Estimated by a model fitted to DFT

Calculations on trigonal Ni2In3(0001) on top of α2-Ti3Al(0001) with surrogate r²SCAN+rVV10 yield a separation work of 2.7 J m⁻².

With surrogate r²SCAN+rVV10, we obtain for CrB-type NiB(010) on top of tetragonal WSi2(001) a separation work of 2.9 J m⁻².

Calculations on cubic MgAu(110) on top of tetragonal NbP(101) with surrogate r²SCAN+rVV10 yield a separation work of 2.1 J m⁻².

With surrogate r²SCAN+rVV10, we obtain for cubic Cu3Au(111) on top of α-Po(100) a separation work of 1.2 J m⁻².

Calculations on tetragonal NbTe4(111) on top of D0a TaNi3(010) with surrogate r²SCAN+rVV10 yield a separation work of 3.1 J m⁻².

Calculations on 413 MAX phase AlTi4N3(0001) on top of monoclinic Pt6Si5(001) with surrogate r²SCAN+rVV10 yield a separation work of 4.8 J m⁻².

With surrogate r²SCAN+rVV10, we obtain for cubic YP(100) on top of cubic HfW2(100) a separation work of 2.5 J m⁻².

With surrogate r²SCAN+rVV10, we obtain for trigonal Ti3O(0001) on top of rhombohedral CrCl3(0001) (remark: this method failed a lab check: work of separation) a separation work of 1 J m⁻².

With surrogate r²SCAN+rVV10, we obtain for Pb(001) on ZrO2(110) (polar orthorhombic hafnia structure) (remark: this method failed a lab check: a work of adhesion's change between two substrates) an ideal work of separation (W_sep) of 0.6 J m⁻².

Calculations on cubic V3Sb(110) on top of rhombohedral KErTe2(10-14) with surrogate r²SCAN+rVV10 (remark: this method failed a lab check: work of separation) yield a separation work of 1.8 J m⁻².

With surrogate r²SCAN+rVV10, we obtain for cubic LaPt2(110) on top of cubic MgPd(110) a separation work of 2.4 J m⁻².

With surrogate r²SCAN+rVV10, we obtain for Fd-3m YNi2(111) on P-62m TaN(10-10) a separation work of 4.3 J m⁻².